Surrogate-model predictions

Compound  Case  Theory  Eb for Mo_Hf⁻ + Si_Hf²⁻ ⇌ (Mo_Hf–Si_Hf)³⁻ (positive means attraction) [eV]
m-hafnium dioxide  complex of Si substituting for Hf and Mo substituting for Hf  ML-estimated HSE06  -0.37